Output of a DFT surrogate for known or invented materials (not calculations):

Q: What does ML-r2SCAN+rVV10 give for PdS₂ monolayer in contact with PtTe?
A: The work per unit area to rigidly separate the interface is 0.32 J m⁻².

Q: What does ML-r2SCAN+rVV10 give for WSi₂N₄ monolayer in contact with W(100)?
A: The work per unit area to rigidly separate the interface is 1.07 J m⁻².

Task: estimate the ML-r2SCAN+rVV10 result for α-In₂Se₃ monolayer (octahedral In down) in contact with 1T-TaSe₂.
Answer: work per unit area to rigidly separate the interface 0.26 J m⁻²

Q: What does ML-r2SCAN+rVV10 give for PdS₂ monolayer in contact with Ir(100)?
A: The work per unit area to rigidly separate the interface is 2.69 J m⁻².